| crystal | functional | remark | valence offset (film less substrate) [eV] |
|---|---|---|---|
| I-42d CuBSe2(101) on Amm2 BaTiO3(010) | ML-r2SCAN+rVV10 with HSE06 band edges | - | 2.75 |
| Ba2In2O5(100) (Ima2)/TiO2(110) (P42/mnm) junction | ML-r2SCAN+rVV10 with HSE06 band edges | - | 1.71 |
| Ia-3 Ho2O3(100) on R3m BaTiO3(11-20) | ML-r2SCAN+rVV10 with HSE06 band edges | 4f levels left out | -0.07 |
| PbTi3O7(100) (P21/m)/MoTe2(0001) (P63/mmc) junction | ML-r2SCAN+rVV10 with HSE06 band edges | - | -0.85 |
| AlInAs2(100) (P-4m2) [zincblende (110)]/ZnSiAs2(101) (I-42d) junction | ML-r2SCAN+rVV10 with HSE06 band edges | - | -0.23 |
| NaCl(100) (Fm-3m)/YCuO2(10-10) (P63/mmc) junction | ML-r2SCAN+rVV10 with HSE06 band edges | - | -2.31 |
| NdOBr(001) (P4/nmm)/LaSF(001) (P4/nmm) junction | ML-r2SCAN+rVV10 with HSE06 band edges | 4f levels left out | -0.91 |
| R-3c PrAlO3(11-20) on C2/c Nb2O5(100), fit 3 | ML-r2SCAN+rVV10 with HSE06 band edges | 4f levels left out | 0.10 |
| Cmcm Gd3NbO7(100) on C2/c Ta2O5(100) | ML-r2SCAN+rVV10 with HSE06 band edges | 4f levels left out | 0.56 |
| Fm-3m SnTe(100) on I4/mmm Ba2HgN2(001) | ML-r2SCAN+rVV10 with HSE06 band edges | - | 0.36 |
| R-3m KLaTe2(11-20) on Pm-3m BaSnO3(100) | ML-r2SCAN+rVV10 with HSE06 band edges | - | 2.61 |
| SrF2(111) (Fm-3m)/RuSb2(110) (Pnnm) junction | ML-r2SCAN+rVV10 with HSE06 band edges | - | -5.01 |
| Te(10-10) (P3121)/CsPbCl3(110) (Pm-3m) junction | ML-r2SCAN+rVV10 with HSE06 band edges | - | 0.53 |
| Sr4As2O(001) (I4/mmm)/Sm2O2Se(01-11) (P-3m1) junction | ML-r2SCAN+rVV10 with HSE06 band edges | 4f levels left out | 1.13 |
| Fm-3m CaF2(110) on R-3m RbNdO2(0001) | ML-r2SCAN+rVV10 with HSE06 band edges | 4f levels left out | -6.03 |
| BaZrN2(001) (P4/nmm)/AlAs(111)B (F-43m) junction | ML-r2SCAN+rVV10 with HSE06 band edges | - | -0.20 |
| Ba2SnO4(001) (I4/mmm)/LiCl(100) (Fm-3m) junction, coincidence cell 2 | ML-r2SCAN+rVV10 with HSE06 band edges | - | 1.07 |
| BN(0001) (P63/mmc)/MgSiAs2(001) (I-42d) junction | ML-r2SCAN+rVV10 with HSE06 band edges | - | -1.42 |
| InGaAs2(100) (P-4m2) [zincblende (110)]/MnTe(11-20) (P63/mmc) junction | ML-r2SCAN+rVV10 with HSE06 band edges | - | -0.16 |
| Pnma GeSe(100) on Fd-3m CoAl2O4(110), fit 2 | ML-r2SCAN+rVV10 with HSE06 band edges | - | 1.96 |
| ScAlN2(110) (Pmc21) [wurtzite (10-10)]/CuGaSe2(101) (I-42d) junction | ML-r2SCAN+rVV10 with HSE06 band edges | - | -1.21 |
| BaS(100) (Fm-3m)/K2Te(110) (Fm-3m) junction | ML-r2SCAN+rVV10 with HSE06 band edges | - | -0.57 |
| SrF2(111) (Fm-3m)/BiVO4(010) (C2/c) junction | ML-r2SCAN+rVV10 with HSE06 band edges | - | -2.46 |
| InAs(110) (F-43m)/Si(100) (Fd-3m) junction | ML-r2SCAN+rVV10 with HSE06 band edges | - | -0.12 |
| ZrO2(100) (P42/nmc)/WS2(0001) (P63/mmc) junction | ML-r2SCAN+rVV10 with HSE06 band edges | - | -1.44 |
| Cmcm DyCl3(010) on I-42d ZnSnP2(101) | ML-r2SCAN+rVV10 with HSE06 band edges | 4f levels left out | -3.20 |
| Ag2BaS2(0001) (P-3m1)/InGaAs2(100) (P-4m2) [zincblende (110)] junction, coincidence cell 4 | ML-r2SCAN+rVV10 with HSE06 band edges | - | -0.77 |
| F-43m AlAs(110) on Pnma Sb2Se3(100) | ML-r2SCAN+rVV10 with HSE06 band edges | - | 0.36 |
| AgInSe2(110) (I-42d)/SiB3(110) (Imma) junction | ML-r2SCAN+rVV10 with HSE06 band edges | - | 0.15 |
| KNbO3(100) (Amm2)/GaP(110) (F-43m) junction | ML-r2SCAN+rVV10 with HSE06 band edges | - | -2.70 |
| CdZnTe2(100) (P-4m2) [zincblende (110)]/MgRh2O4(110) (Fd-3m) junction | ML-r2SCAN+rVV10 with HSE06 band edges | - | 0.75 |
| P21/c LaTaO4(100) on F-43m LiAlGe(110) | ML-r2SCAN+rVV10 with HSE06 band edges | - | -4.65 |